Surrogate-model predictions

Crystal	Symmetry	Case	Functional	Remark	Result
cubic BAs	F-43m	interstitial C next to interstitial H	surrogate HSE	-	association energy (energy cost of separating the pair) for C_i^{×} + H_i^{×} -> (C_i-H_i)^{×} 1.65 eV
alpha-quartz SiO2	-	arsenic–scandium complex (As_O–Sc_Si)	ML-estimated HSE	-	association energy (energy cost of separating the pair) for As_O^{••} + Sc_Si^{×} -> (As_O-Sc_Si)^{••} 4.53 eV
quartz-type GeO2	-	lutetium–vacancy complex (Lu_Ge–V_Ge)	ML-HSE	-	association energy (energy cost of separating the pair) for EF at the CBM -1.07 eV
bixbyite In2O3	-	titanium–chromium complex (Ti_In–Cr_i)	ML-predicted HSE	shallow levels aren't counted	Ec − ε(3+/4+) 1.63 eV
anatase TiO2	-	hafnium–indium complex (Hf_Ti–In_Ti)	ML-estimated HSE	-	association energy (energy cost of separating the pair) for Hf_Ti^{×} + In_Ti′ -> (Hf_Ti-In_Ti)′ -0.04 eV
monoclinic HfO2	P21/c	La on Hf's site next to interstitial Cr	ML-predicted HSE	shallow levels aren't counted	ε(2+/3+) − Ev 1.3 eV
2H-WS2	P63/mmc	As on S's site next to Sn on W's site	estimated HSE	-	association energy (energy cost of separating the pair) for As_S′ + Sn_W′′ -> (As_S-Sn_W)′′′ -1.18 eV
C	Fd-3m	Be on C's site next to Ca on C's site	surrogate HSE	-	association energy (energy cost of separating the pair) for Be_C^{×} + Ca_C^{•} -> (Be_C-Ca_C)^{•} 6.47 eV